Machine-learning estimates, not calculations

Ag(100)/V3S(100)
functional: estimated r2SCAN+rVV10
W_sep: 2.04 J/m2

WN(0001)/SiO2(101) (P4_12_12)
functional: estimated r2SCAN+rVV10
remark: this method failed a lab check: work of separation
W_sep: 2.79 J/m2

Cu(100)/cubic CdS(100)
functional: estimated r2SCAN+rVV10
remark: this method failed a lab check: work of separation
W_sep: 1.97 J/m2

P4/mcc NbTe4(100) on Pm-3m FeRh(100)
functional: estimated r2SCAN+rVV10
W_sep: 2.21 J/m2

HfH2(112)/Au(100)
functional: estimated r2SCAN+rVV10
W_sep: 2.8 J/m2

ZrTe(11-20)/NiSi(001)
functional: estimated r2SCAN+rVV10
W_sep: 1.93 J/m2

FePd(001)/Ra(110)
functional: estimated r2SCAN+rVV10
W_sep: 2.24 J/m2

Cu(110)/LiGa(110)
functional: estimated r2SCAN+rVV10
W_sep: 2.66 J/m2

ilmenite-type CaSnO3(01-12)/SrHfO3(101)
functional: estimated r2SCAN+rVV10
W_sep: 2.39 J/m2

Ac(111)/Ni2B(101)
functional: estimated r2SCAN+rVV10
W_sep: 3.27 J/m2

F-43m InAs(110) on P63/mmc BaAgP(10-12)
functional: estimated r2SCAN+rVV10
W_sep: 1.11 J/m2

Nb5N6(0001)/As(0001)
functional: estimated r2SCAN+rVV10
W_sep: 1.78 J/m2

Na2S5(110)/CaZrO3(010)
functional: estimated r2SCAN+rVV10
W_sep: 0.66 J/m2

Pm-3m CuAu3(111) on P63/mmc Ti3Al(0001)
functional: estimated r2SCAN+rVV10
W_sep: 4 J/m2

P63/mmc Ta3AlC2(0001) on Im-3m Na(110)
functional: estimated r2SCAN+rVV10
W_sep: 1.8 J/m2

SrAg5(10-10)/LuN(100)
functional: estimated r2SCAN+rVV10
remark: this method failed a lab check: work of separation
W_sep: 1.08 J/m2